Values estimated by a neural network for possibly hypothetical materials (not first-principles results).

amorphous Hf70Si14Zr8Al8 oxide
functional: ML-r2SCAN
remark: a learned potential made the glass
static dielectric constant: 15.9

amorphous Ni37Al35K28 oxide
functional: ML-r2SCAN
remark: a learned potential made the glass
static dielectric constant: 8.4

amorphous Hf20.9Zr14.5O51.6N12.9
functional: ML-r2SCAN
remark: a learned potential made the glass
static dielectric constant: 23.9

amorphous Co41Al32Hf27 oxide
functional: ML-r2SCAN
remark: a learned potential made the glass
static dielectric constant: 13.9

amorphous K-Si-Nb-O (cation ratio K:Si:Nb = 51:24:25)
functional: ML-r2SCAN
remark: a learned potential made the glass
static dielectric constant: 8.8

amorphous tungsten-boron-hydrogen (43 at.% W, 15 at.% B and 42 at.% H, ρ = 1.929 g/cm³)
functional: ML-r2SCAN
remark: a learned potential made the glass
static dielectric constant: 14.5

amorphous Si0.779N0.221:H (23 at.% H, ρ = 2.134 g/cm³)
functional: ML-r2SCAN
remark: a learned potential made the glass
static dielectric constant: 11.2

amorphous arsenic-antimony-tellurium (59 at.% As, 18 at.% Sb and 23 at.% Te)
functional: ML-r2SCAN
remark: a learned potential made the glass
static dielectric constant: 29.1